Learned estimates of DFT results for possibly hypothetical materials (not first-principles results):

Task: estimate the ML-r²SCAN result for paired Cd-on-P and P-on-Cd antisites in sodium cadmium phosphide (NaCdP) (P4/nmm) (charge: 0).
Answer: energy to exchange two nearby atoms 3.02 eV

Task: estimate the ML-r²SCAN result for paired Cu-on-Ta and Ta-on-Cu antisites in copper chromium tantalum sulfide (Cu2Cr3TaS8) (Pm) (charge: 0).
Answer: energy to exchange two nearby atoms 1.46 eV